Surrogate-model predictions

According to surrogate r2SCAN+rVV10, Pbcm PbO(100) on R-3m RbYS2(10-14) has a work of separation of 0.32 J/m².

According to surrogate r2SCAN+rVV10, face-centered cubic Ni(100) on an orthorhombic FeAl6(111) substrate has a work of separation of 4.44 J/m².

At the surrogate r2SCAN+rVV10 level, 3R-CuCrO2(01-12) on a cubic KZnF3(110) substrate shows a work of separation of 0.84 J/m².

At the surrogate r2SCAN+rVV10 level, tetragonal Ta2Ni(110) on a cubic CsAu(110) substrate (remark: this method failed a lab check: work of separation) shows a work of separation of 1.82 J/m².

According to surrogate r2SCAN+rVV10, hexagonal Nb3Se4(10-10) on a cubic InP(110) substrate (remark: this method failed a lab check: work of separation) has a work of separation of 1.01 J/m².

According to surrogate r2SCAN+rVV10, tetragonal ZrSiSe(001) on a tetragonal Ba4Sb2O(001) substrate (remark: this method failed a lab check: work of separation) has a work of separation of 0.56 J/m².

At the surrogate r2SCAN+rVV10 level, tetragonal CoSn2(100) on a monoclinic Ta2O5(100) substrate (remark: this method failed a lab check: work of separation) shows a work of separation of 0.52 J/m².

At the surrogate r2SCAN+rVV10 level, orthorhombic ZnGeN2(010) on an orthorhombic AlInN2(010) [wurtzite (10-10)] substrate shows a work of separation of 2.22 J/m².

According to surrogate r2SCAN+rVV10, Re(0001) on Ti-ended Ti5Si3(10−11) (Mn5Si3 structure) (remark: this method has passed no lab check, and failed one on pairs that react) has a work of separation of 4.4 J/m².

According to surrogate r2SCAN+rVV10, wurtzite-structured ZnO(10−10) with an Au(001) overlayer (remark: this method failed a lab check: a work of adhesion's change between two substrates) has a work of separation of 1.28 J/m².

According to surrogate r2SCAN+rVV10, cubic ZrRu(100) on a hexagonal Be(0001) substrate has a work of separation of 4.28 J/m².

At the surrogate r2SCAN+rVV10 level, D0a Cu3Al(100) on a TiO2(100) (P42/mnm) substrate (remark: this method failed a lab check: work of separation) shows a work of separation of 0.94 J/m².

According to surrogate r2SCAN+rVV10, wolframite-structured InTaO4(−111) with a K(110) overlayer (remark: this method failed a lab check: a work of adhesion's change between two substrates) has a work of separation of 0.99 J/m².

At the surrogate r2SCAN+rVV10 level, orthorhombic Cu3Sn(001) on a hexagonal PtSn(10-10) substrate shows a work of separation of 2.24 J/m².

At the surrogate r2SCAN+rVV10 level, α-W(110) on a monoclinic TaTe2(20-1) substrate shows a work of separation of 1.61 J/m².

At the surrogate r2SCAN+rVV10 level, CsCl-type HoRh(100) on a hexagonal LaGa2(10-12) substrate shows a work of separation of 3.35 J/m².